Learned estimates of DFT results.

With ML-DFT-r2SCAN, we obtain for a CoFeH2(112) slab (P-4m2, No. 115) an E_vac − E_F of 4.49 eV. With ML-DFT-r2SCAN, we obtain for a Co2Ir2Rh(110) slab (Immm, No. 71) an E_vac − E_F of 5.07 eV. Calculations on the (110) surface of Co3Pt14Rh (P2) with ML-r2SCAN+rVV10 yield an E_vac − E_F of 5.35 eV. With ML-DFT-r2SCAN, we obtain for a CrHf2N3(111) slab (P4/nmm, No. 129) an E_vac − E_F of 2.93 eV. Calculations on an As5Ge3Te12Th6(110) slab (Cmc21, No. 36) with ML-r2SCAN+rVV10 yield an E_vac − E_F of 4.56 eV. Calculations on an Al4La5Re15Zn4Zr3(113) slab (P4/mmm, No. 123) with ML-DFT-r2SCAN yield an E_vac − E_F of 3.59 eV. Calculations on an AlRu2Ti(113) slab (P4/mmm, No. 123) with ML-DFT-PBEsol yield an E_vac − E_F of 4.38 eV. Calculations on a Cr3N(110) slab (C2/m, No. 12) with ML-DFT-r2SCAN yield an E_vac − E_F of 4.01 eV. Calculations on a Cu2InTe2(215) slab (I4/mmm, No. 139) with ML-r2SCAN+rVV10 yield an E_vac − E_F of 4.69 eV. Calculations on a LaRh(221) slab (Pm-3m, No. 221) with ML-r2SCAN+rVV10 yield an E_vac − E_F of 2.83 eV. With ML-DFT-r2SCAN, we obtain for an Al2Ga3MgV6(100) slab (Cmcm, No. 63) an E_vac − E_F of 4.28 eV. Calculations on a Cd3Hf5(21-30) slab (P63/mcm, No. 193) with ML-DFT-r2SCAN yield an E_vac − E_F of 4.07 eV.